Q: What does ML-DFT-HSE06 give for a-As32Ge22Se21Si20Te5 (remark: a learned potential made the glass)?
A: The estimated Eg (without band tails) is 1.73 eV.